formula & space group & functional & estimated E_gap [eV] \\
\hline
NaAuThTe3 & Cmcm, orthorhombic & ML-HSE06 & 1.5 \\
Na3Ga4CoTe9 & P222 & ML-HSE06 & 1.2 \\
SrAs2S4 & P1, triclinic & an ML model of an optimally tuned hybrid with spin-orbit coupling & 2.4 \\
CsYTi2O6 & P4/mmm, tetragonal & ML-HSE06 & 3.7 \\